Estimated by a model fitted to DFT

ML-estimated r²SCAN+rVV10 predicts that P4/mmm TiAl(001) on I41/amd WB(001) has a work per unit area to separate the interface into two free surfaces of 5.72 J m⁻².
ML-estimated r²SCAN+rVV10 predicts that Fd-3m ZrMo2(111) on P63/mmc Er(10-10) has a work per unit area to separate the interface into two free surfaces of 3.76 J m⁻².